Surrogate-model predictions

ZnTe (F-43m), Be_Zn + V_Zn complex carrying total charge -2, zinc-blende | estimated r2SCAN | migration barrier 1.46 eV